Machine-learning estimates for materials that may not exist (not simulated directly).

Task: estimate the ML-r²SCAN result for ScVCl6 (space group P-31c, #163).
Answer: total magnetic moment per atom 0.06 μ_B/atom

Task: estimate the ML-r2SCAN+U result for Cr9CuSi2PdW6O36 (space group P-1, #2).
Answer: vibrational Helmholtz energy A_vib at 298 K 57 meV/atom

Q: What does ML-r²SCAN give for KLi2NpO6 (space group R3)?
A: The bandgap calculated with spin–orbit coupling (SOC) is 0.8 eV.

Q: What does ML-r2SCAN with HSE06 band edges give for Mn_i in La3Mn3Rh4 (space group I-43d, #220) (optimal growth conditions for forming the defect) (remark: further charges may be stable)?
A: The formation energy E_f of the defect with charge 0 for a Fermi level at the top of the valence band is 1.8 eV.

Q: What does ML-r2SCAN+rVV10 give for Ca3MgTe4 (space group P4/mmm)?
A: The widest phononic band gap is 2 1/cm.

Q: What does ML-r²SCAN give for CsCa(CN)3 (space group Fm-3m, #225) (300 K)?
A: The tunnelling contribution as a percentage of thermal conductivity is 21.

Task: estimate the ML-r2SCAN+rVV10 result for Al2GaTe3 (space group P-1).
Answer: elastic constant C44 12 GPa

Task: estimate the ML-r²SCAN result for ClISn (space group C2).
Answer: r²SCAN bandgap excluding SOC 2.3 eV